Surrogate-model predictions

With ML-estimated r2SCAN, we obtain for Bi migration by the vacancy mechanism in Ta in Im-3m (bcc, on Ta's site, paired with a vacancy of Ta) a migration barrier of 1.11 eV. With estimated r2SCAN, we obtain for F atom at an interstitial site in Ir in Fm-3m (fcc) a migration barrier of 1.35 eV. With ML-HSE06, we obtain for Cl on P's site next to Cl on P's site in zinc-blende InP in F-43m a binding energy of the complex formed via Cl_P(+1) + Cl_P(+1) → Cl_P–Cl_P(+2) of 0.51 eV. With ML-HSE06, we obtain for Ta substituting for Sc in the first coordination shell of the Zr_Sc substitutional defect in cubic Sc2O3 a fixed-charge binding energy for Ta_Sc(0) + Zr_Sc(+1) → Ta_Sc–Zr_Sc(+1) of 0.2 eV. With surrogate HSE06, we obtain for Al on Si's site next to Bi on Si's site in diamond cubic Si in Fd-3m an energy gain upon Al_Si(-1) + Bi_Si(+1) → Al_Si–Bi_Si(0) of 0.67 eV. Calculations on the complex formed by a substitutional bismuth impurity and a vanadium interstitial defect in Ge (germanium) with surrogate HSE06 hybrid DFT (remark: shallow levels aren't counted) yield an ε(+2/+1) − E_v of 0.35 eV. Calculations on I migration by the vacancy mechanism in GeO2 in P3121 (α-quartz, on O's site, paired with a vacancy of O, charge +1) with ML-predicted r2SCAN yield a long-range migration barrier of 3.43 eV. Calculations on C on Al's site next to Na on Al's site in θ-Al2O3 with ML-estimated HSE06 yield a binding energy for C_Al(-1) + Na_Al(-2) → C_Al–Na_Al(-3) of -0.21 eV. Calculations on Ba replacing a Zr atom paired with W on the Zr site in monoclinic ZrO2 with estimated HSE06 (remark: shallow levels aren't counted) yield a charge transition level (+2/0) below the conduction band minimum of 4.1 eV. Calculations on the nearest-neighbour configuration of an empty Si lattice site and interstitial Fe in α-quartz SiO2 in P3221 with ML-predicted HSE06 yield an energy lowering upon pairing, v_Si(-2) + Fe_i(0) → v_Si–Fe_i(-2) of 5.28 eV. Calculations on a C self-interstitial neighboring a vanadium-on-C substitution in 4H-SiC with ML-estimated hybrid DFT (HSE06) yield an association energy (positive means attraction) for vanadium<sub>C</sub><sup>+1</sup> + C<sub>i</sub><sup>+2</sup> ⇌ (vanadium<sub>C</sub>-C<sub>i</sub>)<sup>+3</sup> of 0.63 eV. Calculations on Mo on Ga's site next to Zn on Ga's site in β-Ga2O3 with surrogate HSE06 yield a fixed-charge binding energy (q = -1) of 0.05 eV. Calculations on the nearest-neighbour pair of a vacant In site and an interstitial Ni atom in bixbyite In2O3 with ML-estimated HSE06 (remark: shallow levels aren't counted) yield an energy of the +1/-1 transition above the valence band top of 1.19 eV. Calculations on Ca on Hf's site next to Si on Zr's site in HfZrO4 in Pc (an ordered alloy) with ML-HSE06 yield a charge-neutral pair binding energy of 1.24 eV. Calculations on Be at an interstitial site next to the C-on-N substitution in β-Si3N4 with ML-predicted HSE06 (remark: shallow levels aren't counted) yield a ε(+1/-1) above the valence band maximum of 4.4 eV. With surrogate HSE06, we obtain for In at a site normally held by Hf next to substitutional C on the O site in hafnon, HfSiO4 (remark: shallow levels aren't counted) a thermodynamic 0/-1 level above the valence band of 3.34 eV.